Machine-learning estimates for materials that may not exist (not first-principles results):

With ML-r2SCAN+rVV10, we obtain for monolayer MoTe2 on Ti3C2Cl2 an unrelaxed separation energy per unit area of 0.26 J/m2.
With ML-r2SCAN+U, we obtain for Ca₃Fe₆Ge₂O₁₆ in Pm, monoclinic a mh of 2.83 m0.